The following values are all machine-learning estimates of the named functional's results, rather than calculations or measurements. Some random noise has been added.

Entry for a vacancy with one Sb and two Mg on neighbouring lattice sites in α-Ge (remark: all defects neutral): ML-estimated HSE06 cumulative binding energy = 4.7 eV.
With exchange and correlation described by ML-estimated HSE06, the binding energy (positive if they attract) (between neutral defects) for Cd on Si's site next to Te on Si's site in diamond cubic Si (Fd-3m) is 2.6 eV.
Next is Zr replacing Ge next to H replacing Ge (Zr$_\text{Ge}$–H$_\text{Ge}$) in zinc-blende Si$_{0.5}$Ge$_{0.5}$ (an ordered alloy), where ML-estimated HSE06 puts the complex binding energy (neutral pair from neutral constituents, energy released on pairing) at 2.19 eV.
Estimated pairing energy (isolated defects minus complex) for neutral defects for the complex formed by the Zr interstitial and substitutional C (Zrᵢ–C_Ge) in germanium (Ge) (ML-estimated HSE06): 0.6 eV.
The ML-estimated HSE06 number for the binding energy Eb for neutral defects (positive means attraction) of Au on Ge's site next to interstitial Hf in diamond-cubic Ge (Fd-3m) is 1.9 eV.
Within the ML-estimated HSE06 approximation, the binding energy (positive if they attract) (between neutral defects) for a Li atom occupying a Si lattice site paired with a Ru atom occupying a Ge lattice site (LiSi–RuGe) in zinc-blende Si$_{0.5}$Ge$_{0.5}$ (ordered alloy) takes the value 1.4 eV.
The E_bind for neutral defects (> 0 is attractive) for Cd on Si's site next to Y on Si's site in diamond cubic Si (Fd-3m), according to ML-estimated HSE06, is 1.3 eV.
The ML-estimated HSE06 number for the binding energy (neutral pair from neutral constituents, energy released on pairing) of a fluorine–nickel defect pair (F_i–Ni_Ge) in zinc blende Si0.5Ge0.5 (F-43m, modeled as an ordered alloy) is 0.8 eV.
Method: ML-estimated HSE06; property: interstitial detachment energy (cost of moving the added interstitial far from the cluster, all species neutral); structure: a single lithium interstitial attached to a cluster of four In substituted next to a vacancy in germanium; value: about 0.88 eV.
What does ML-estimated HSE06 give for the capture energy (drop in energy on adding one neutral interstitial to the neutral cluster) of the complex formed when interstitial manganese joins a vacancy decorated with two Bi on adjacent substitutional sites in Si-I? 2.2 eV.
Q: What is the ML-estimated HSE06 binding energy (neutral defects, positive if bound) for copper at an interstitial site next to cobalt at an interstitial site in diamond cubic elemental silicon (Fd-3m)? A: about 0.86 eV.
If ML-estimated HSE06 is used for the Zr-Zn pair (Zr_Ge–Zn_i) in α-Ge, the resulting binding energy of the complex (positive = bound) for neutral pair from neutral constituents is 2.8 eV.
At the ML-estimated HSE06 level, the binding energy of the added interstitial for an interstitial scandium atom trapped by a vacancy whose nearest neighbours include four N in diamond cubic silicon (remark: all defects neutral) is 1.6 eV.
